Surrogate-model predictions

surrogate r2SCAN+rVV10 run on ZrTe₂(0001) (P3̄m1) grown on ZrB₂(112̄0) (P6/mmm) finished: work of separation W_sep = 1.03 J m⁻²
surrogate r2SCAN+rVV10 run on YB₂(101̄1) (P6/mmm) grown on BaSnO₃(110) (Pm3̄m) (remark: this method failed a lab check: work of separation) finished: work of separation W_sep = 3.26 J m⁻²